Properties predicted by machine learning for possibly hypothetical materials

[ML-r2SCAN meta-GGA] Mn5Al3 (C2/m): density ρ = 5.2 g cm⁻³
[ML-r2SCAN meta-GGA] Cs2GaF5 (P4/mmm): density ρ = 4.2 g cm⁻³